Surrogate-model predictions

1. β-gallium(III) oxide, complex of a vanadium interstitial defect and gallium-site zirconium: surrogate HSE binding energy (isolated defects minus complex) for (Zr_Ga–vanadiumᵢ)[2+] formed from Zr_Ga[1+] + vanadiumᵢ[1+] -0.33 eV
2. α-quartz SiO2, Ca_Si substitutional defect paired with I substituting for O at nearest-neighbour distance: estimated HSE06 fixed-charge binding energy (q = +3) 4.64 eV
3. cubic Y2O3 (space group Ia-3), complex of a B_Y substitution and Zn replacing an Y atom: ML-estimated HSE06 binding energy (attraction positive) for B_Y(0) + Zn_Y(-1) → B_Y–Zn_Y(-1) 0.49 eV
4. β-SiC, Cl on C's site next to N on C's site: ML-estimated HSE06 Fermi-level-dependent binding energy at the valence band's top -1.35 eV
5. zinc-blende InP, Mg atom occupying an In site beside an As atom occupying a P site: ML-estimated HSE06 binding energy of the pair in charge state -1 0.03 eV
6. o-HfO2 (space group Pca21), complex of substitutional lutetium on the hafnium sublattice and an yttrium atom occupying a hafnium site: ML-predicted HSE06 binding energy (Fermi level at the host's own trapped hole's level) 0.7 eV
7. monoclinic ZrO2, nearest-neighbor pair of a F interstitial and Re replacing a Zr atom: ML-predicted HSE06 binding energy of the complex formed via Re_Zr(+2) + F_i(-1) → Re_Zr–F_i(+1) 0.6 eV
8. Hf0.5Zr0.5O2 in hafnia's polar orthorhombic form, with Hf and Zr in alternate (001) planes, Re substituting for Zr beside Ag replacing a Zr atom: ML-estimated HSE06 binding energy evaluated at mid-gap 1.36 eV
9. wurtzite GaN, O_N-Sb_Ga complex: ML-estimated HSE06 pair binding energy (O_N(+1) + Sb_Ga(+2) + e⁻ → O_N–Sb_Ga(+2)) -0.36 eV
10. tungstenite (WS2) (space group P63/mmc), complex of an extra H atom between lattice sites and an extra Co atom between lattice sites at nearest-neighbour separation: estimated HSE06 binding energy (positive if they attract) (between neutral defects) 1.28 eV
11. orthorhombic Si2N2O, first-neighbour pair formed by Nb on the Si sublattice and Sn on the Si sublattice: ML-HSE06 energy released by the reaction Nb_Si(-1) + Sn_Si(-1) → Nb_Si–Sn_Si(-2) 0.32 eV
12. silicon, substitutional S on the Si site adjacent to the Ag_Si substitutional defect: ML-estimated HSE06 energy released by the reaction Ag_Si(-1) + S_Si(+1) → Ag_Si–S_Si(0) 2.31 eV
13. bulk 2H-WSe2, Ag on W's site next to C on Se's site: estimated HSE06 binding energy of the pair in charge state 0 0.78 eV
14. α-Al2O3, complex of Mg at an Al site and Mg at an Al site: surrogate HSE06 energy lowering upon pairing, Mg_Al(-1) + Mg_Al(0) → Mg_Al–Mg_Al(-1) 0.25 eV
15. zinc-blende GaAs (space group F-43m), Li interstitial and the Re-on-Ga substitution on neighbouring sites: ML-predicted HSE06 binding energy of the pair in charge state +1 0.17 eV
16. zinc-blende CdTe, single Li atom replacing Cd directly beside the W_Cd substitutional defect: surrogate HSE06 complex binding energy with E_F at the conduction band's bottom 0.02 eV
17. tetragonal SnO, titanium at a tin site paired with interstitial iron: ML-estimated HSE06 complex binding energy with E_F at the valence band's top 0.26 eV
18. hexagonal La2O3, complex of an Al atom occupying a La site and Cd in place of one La atom: ML-estimated HSE06 reaction energy gain for Al_La(+1) + Cd_La(0) → Al_La–Cd_La(+1) 0.46 eV
19. tetragonal SrTiO3 (space group I4/mcm), Ti vacancy beside Be substituting for Sr: ML-predicted HSE06 fixed-charge binding energy (q = -4) 0.35 eV
20. α-CaF2, W on Ca's site next to interstitial Na: estimated HSE06 pair binding energy at total charge +1 0.35 eV
21. rhombohedral LaAlO3 (space group R-3c), Y at a site normally held by La paired with one W atom in place of a host La atom at nearest-neighbour distance: surrogate HSE06 neutral binding energy 0.06 eV
22. wurtzite AlN, interstitial Cr next to interstitial Mn: ML-estimated HSE06 binding energy (positive if they attract) (Fermi level at mid-gap) 0.51 eV
23. rutile GeO2, extra Cr atom between lattice sites and a single Be interstitial side by side: ML-estimated HSE06 pair binding energy at total charge +5 -1.52 eV
24. rock-salt MgO, B on Mg's site next to Cl on O's site: ML-HSE06 reaction energy gain for B_Mg(-2) + Cl_O(+1) → B_Mg–Cl_O(-1) 2.39 eV
25. InGaZnO4 (space group P2/m), Ca_In-F_i complex, an ordered alloy: surrogate HSE06 neutral binding energy 1.08 eV
26. zinc-blende SiGe (space group F-43m), Zn_Ge-N_i pair, an ordered alloy: surrogate HSE06 binding energy at E_F = the valence band's top 1.2 eV
27. bixbyite In2O3, substitutional aluminum on the indium sublattice paired with sulfur replacing an oxygen atom: surrogate HSE06 binding energy (positive if they attract) (between neutral defects) 0.32 eV
28. h-BN (space group P63/mmc), nearest-neighbour pair of C at a site normally held by B and the Co_i defect: ML-estimated HSE06 pair binding energy at total charge 0 1.74 eV
29. wurtzite ZnO, Cu at a site normally held by Zn and the Fe-on-Zn substitution side by side: surrogate HSE06 binding energy for Cu_Zn(0) + Fe_Zn(0) → Cu_Zn–Fe_Zn(0) 0.24 eV
30. zinc-blende GaP (space group F-43m), complex of S substituting for P and interstitial Mn at nearest-neighbour separation: ML-HSE06 stabilization energy of the pair in S_P(+1) + Mn_i(-1) → S_P–Mn_i(0) 0.61 eV
31. molybdenite (MoS2) (space group P63/mmc), substitutional Be on the Mo site and the Li interstitial on neighbouring sites: estimated HSE06 binding energy at E_F = the conduction band's bottom 1.63 eV
32. cuprite (Cu2O), Hf in place of one Cu atom paired with a vacant Cu site: surrogate HSE06 pair binding energy at total charge 0 0.96 eV